Estimated by a model fitted to DFT

ML-r²SCAN predicts that Pt migration by the interstitial mechanism in ZrO2 (space group P42/nmc) (tetragonal, charge +2) has a migration barrier of 2.3 eV.
surrogate HSE predicts that a La-on-Hf substitution next to the N interstitial (La$_{\mathrm{Hf}}$–N$_{\mathrm{i}}$) in monoclinic hafnium dioxide (remark: shallow levels aren't counted) has a (+1/0) level relative to the valence band maximum of 2.13 eV.
estimated HSE predicts that a P-on-Zr substitution next to a Ti-on-Zr substitution (PZr–TiZr) in ordered Hf$_{0.5}$Zr$_{0.5}$O$_{2}$ (space group Pc) (alloy with ordered site occupancy) has a binding energy of the complex (positive if bound) for (P$_{\mathrm{Zr}}$-Ti$_{\mathrm{Zr}}$)$^{+1}$ formed from P$_{\mathrm{Zr}}^{+1}$ + Ti$_{\mathrm{Zr}}^{0}$ of 0.38 eV.
estimated HSE predicts that a Cl-on-C substitution next to the Li interstitial (Cl$_{\mathrm{C}}$–Li$_{\mathrm{i}}$) in 3C-carborundum has a binding energy of the complex (positive if bound) for (Cl$_{\mathrm{C}}$-Li$_{\mathrm{i}}$)$^{+2}$ formed from Cl$_{\mathrm{C}}^{+1}$ + Li$_{\mathrm{i}}^{+1}$ of 0.03 eV.